Estimates, from a fitted model

At ambient conditions the ML-estimated elastic constant C44 of Cd0.89Cu0.11S is 19.3 gigapascals.
SrNaF3 | ML-estimated elastic constant C44 | 34.6 GPa